Estimates from a network trained on simulations for materials that may not exist (not simulated directly)

ML-r2SCAN meta-GGA gives CoZn2In intermetallic (P-42_1m) a plasma frequency of 2.31 eV.
ML-r²SCAN with HSE06's shift predicts that amorphous Ge34Se36Si30 (remark: a learned potential made the glass; this method failed a lab check) has a predicted Tauc gap of 1.05 eV.
ML-HSE06+SOC gives In0.4375Ga0.5625Sb/InAs0.125P0.875 on GaSb(110) (remark: this method failed a lab check) an electron barrier from the first layer into the second of -0.62 eV.
ML-r2SCAN meta-GGA gives cobalt germanide (Co7Ge) (Cmce) a plasma frequency of 4.67 eV.
ML-r2SCAN meta-GGA predicts that YZr12Zn3 (P4/mmm) has an energy of formation of -0.06 eV/atom.
ML-r2SCAN meta-GGA predicts that the neutral N vacancy in Ti4WC4N (P6_3/mmc) (N-rich chemical potentials) has a defect formation energy of 2.52 eV.
ML-r²SCAN with HSE06 band edges gives Sc3CoC4 deposited on 3C-SiC(110) (remark: this method failed a lab check) an electron barrier of 0.48 eV.
ML-r2SCAN meta-GGA gives the (10-1) surface of BaYBS4 (P21/m) an ionization energy of 4.80 eV.